Machine-learning estimates, not calculations

Fm-3m Rh(110) on P42/mnm MgH2(110)
functional: estimated r²SCAN+rVV10
remark: this method failed a lab check: work of separation
work of separation: 2.5 J/m²